ML estimates for known or invented materials

[ML-r²SCAN+rVV10 shifted to the HSE06 gap] CsSmCdO3 (Cmcm): Abbe number = 28
[ML-r²SCAN+U] BaCaLaTaO₆ (Pbcn, orthorhombic): predicted band gap with spin-orbit coupling = 4.3 eV
[ML-r2SCAN] Sr₅Ag₂ (C2/c, monoclinic): rms Fermi velocity = 3.0 ×10⁵ m/s
[ML-r2SCAN] NiRhAu2 (P4/mmm): daylight through a 10 nm film = 22 %
[ML-r2SCAN] hafnium diarsenide (HfAs₂) (Pnma, orthorhombic): Debye temperature = 356 K
[ML-r²SCAN+rVV10] SrAg2Te2S6 (P-1): hole density of states mass = 1.9 m_e
[ML-r²SCAN+rVV10] interface between Ca(001) and CoSi(001) (FeSi type) (remark: this method failed a lab check): work of adhesion (at most twice the metal's surface energy) = 1.1 J/m²
[ML-r²SCAN+SOC] Ir₂NICl₂ (C2/m, monoclinic): valence spin splitting coefficient α = 0.000 eV Å
[ML-r2SCAN] CuSnIrS₄ (Imma, orthorhombic), temp. 300 K: heat capacity weighted anharmonic linewidth percent of frequency = 1.4
[ML-r²SCAN shifted to the HSE06 gap] Na₃Cd₂SbO₆ (C2/m, monoclinic): refractive index at long wavelengths = 1.8
[ML-r2SCAN] TiIrGe (Pnma, orthorhombic): unscreened plasma energy of free electrons = 2.6 eV
[ML-r2SCAN] CdSn₂As₂ (I4₁/amd, tetragonal): cohesive energy = 2.8 eV/atom